crystal	symmetry	method	E_coh [eV atom⁻¹]
CaGa3Mg4	Pm-3n	ML-r2SCAN meta-GGA	2.43
Co12Ir3Sn	No. 123	ML-r2SCAN meta-GGA	5.02
LaMnNi2	No. 160	ML-r2SCAN meta-GGA	4.32
ZnAu5Si	No. 123	ML-r2SCAN meta-GGA	3.36
HfCuGeSb	No. 148	ML-r2SCAN meta-GGA	4.52
Pt3AlZn	C2/c	ML-r2SCAN meta-GGA	5.17
Y2SnBi17Te3	I-4m2	ML-r2SCAN+rVV10	2.94
ScHfCdAs3	No. 14	ML-r2SCAN meta-GGA	4.25
Pd3Bi2O2	No. 12	ML-r2SCAN+rVV10	4.03
CrTa17N9	No. 8	ML-r2SCAN meta-GGA	7.69
BCu2Al2	No. 139	ML-r2SCAN meta-GGA	4.26
InAsHI	No. 156	ML-r2SCAN+rVV10	2.64
Y5In2Bi2	Cmce	ML-r2SCAN+rVV10	4.43
TaInHf2Ti4O16	No. 13	ML-r2SCAN+rVV10	7.04
CaPbS2	No. 65	ML-r2SCAN+rVV10	4.42
K4Al2SiSe2O5	No. 2	ML-r2SCAN+rVV10	4.85